Machine-learning estimates, not calculations

When the F-43m AlSb (110)/P2$_1$/m PbTi$_3$O$_7$ (100) interface is calculated with ML-predicted r2SCAN+rVV10, the W$_{sep}$ is 0.72 J m⁻².
We ran ML-predicted r2SCAN+rVV10 on the Pm-3m YAg (111)/Pnma IrSi (011) interface and found that its W$_{sep}$ is 3.06 J m⁻².
When the P6$_3$/mmc Re (0001)/C2/m TaSb$_2$ (001) interface is calculated with ML-predicted r2SCAN+rVV10, the W$_{sep}$ is 3.79 J m⁻².
When the P4/mmm NbIr (101)/P6$_3$/mmc Ta$_2$GaC (0001) interface is calculated with ML-predicted r2SCAN+rVV10, the W$_{sep}$ is 5.22 J m⁻².
We ran ML-predicted r2SCAN+rVV10 on the Fddd TiSi$_2$ (010)/Fm-3m HoAs (100) interface and found that its W$_{sep}$ is 1.47 J m⁻².
When the I4/mmm WSi$_2$ (110)/Pa-3 PdSb$_2$ (111) interface is calculated with ML-predicted r2SCAN+rVV10, the W$_{sep}$ is 2.95 J m⁻².
We ran ML-predicted r2SCAN+rVV10 on the interface between Ir (001) and WSi-terminated W5Si3-structured W$_5$Si$_3$ (110) (remark: this method has passed no lab check, and failed one on pairs that react) and found that its W$_{sep}$ is 5.81 J m⁻².
We ran ML-predicted r2SCAN+rVV10 on the Pnma CaTiO$_3$ (100)/P2$_1$/m ZrSe$_3$ (001) interface and found that its W$_{sep}$ is 0.38 J m⁻².
When the I4/mcm Ta$_2$Si (112)/R-3c TeO$_3$ (0001) interface is calculated with ML-predicted r2SCAN+rVV10 (remark: this method failed a lab check: work of separation), the W$_{sep}$ is 7.32 J m⁻².
When the Fm-3m ThN (100)/Fd-3m La$_2$Zr$_2$O$_7$ (110) interface is calculated with ML-predicted r2SCAN+rVV10 (remark: this method failed a lab check: work of separation), the W$_{sep}$ is 1.53 J m⁻².
When P-3m1 NiTe2(0001) on Fm-3m Ag(100) is calculated with ML-predicted r2SCAN+rVV10, the W$_{sep}$ is 1.24 J m⁻².
We ran ML-predicted r2SCAN+rVV10 on Pm-3m VRh3(110) on Pm-3m TiTc(111) and found that its W$_{sep}$ is 5.59 J m⁻².
We ran ML-predicted r2SCAN+rVV10 on the P4/nmm LaCuOSe (101)/C2/m As$_2$Te$_3$ (100) interface and found that its W$_{sep}$ is 0.64 J m⁻².
We ran ML-predicted r2SCAN+rVV10 on the P-62m Pd$_2$Ge (10-10)/Pm-3m HoHg (111) interface and found that its W$_{sep}$ is 3.09 J m⁻².
When Im-3m Ir3Ge7(110) on P42/mnm GeO2(110) is calculated with ML-predicted r2SCAN+rVV10 (remark: this method failed a lab check: work of separation), the W$_{sep}$ is 1.05 J m⁻².
We ran ML-predicted r2SCAN+rVV10 on the Pm-3m TbZn (100)/Pnma HfSi (210) interface and found that its W$_{sep}$ is 2.82 J m⁻².